ZnGa2SnAs4 (I-42m), (101) surface, from the bulk band edges
functional: ML-hybrid DFT (HSE06)
ionization potential: 5.10 eV

(112) Ca$_{2}$GeO$_{4}$ surface (I4/mmm, No. 139), from the bulk band edges
functional: ML-DFT (r2SCAN)
ionization potential: 5.77 eV

CaLa$_{7}$Fe$_{4}$W$_{4}$O$_{24}$ (P2$_{1}$, No. 4)
functional: ML-r²SCAN+U
predicted band gap: 1.19 eV

Mo$_{5}$Si$_{3}$(100)/AlN(10-10) stack
functional: ML-r²SCAN+rVV10 with HSE06 band edges
remark: this method failed a lab check
electron barrier: 2.58 eV